Surrogate-model predictions

rhombohedral LiRhO2(0001)/rhombohedral perovskite PrAlO3(0001) stack by ML-r²SCAN+rVV10 → work of separation 1.35 J m⁻²
orthorhombic WP2(010)/rhombohedral Ti8C5(01-15) stack by ML-r²SCAN+rVV10 → work of separation 2.98 J m⁻²
R-3c Fe2O3(0001) on Immm CsS(010) by ML-r²SCAN+rVV10 → work of separation 1.12 J m⁻²
trigonal CaZn2P2(10-11)/wurtzite-stannite Cu2MgSiS4(010) stack by ML-r²SCAN+rVV10 → work of separation 0.46 J m⁻²
orthorhombic Cu3Sn(021)/body-centered cubic Nb(110) stack by ML-r²SCAN+rVV10 → work of separation 3.36 J m⁻²
Rh(111) on N-ended Ta2N(0001) (ε-Fe2N structure) by ML-r²SCAN+rVV10 (remark: this method has passed no lab check, and failed one on pairs that react) → work of separation 2.85 J m⁻²
cubic Fe(110)/hexagonal YGa2(10-11) stack by ML-r²SCAN+rVV10 → work of separation 3.2 J m⁻²
Ag(111)/CuAl2-type Ta2Si(101) by ML-r²SCAN+rVV10 (remark: this method has passed no lab check, and failed one on pairs that react) → work of separation 2.5 J m⁻²